These calculated values have been blurred a little, so none is exact

formula  case  method  remark  energy of the +1/0 transition below the conduction band bottom [eV]
4H-SiC  substitutional beryllium on the silicon sublattice beside arsenic at a silicon site  approximate HSE06  at or just beyond a band edge in HSE06  3.4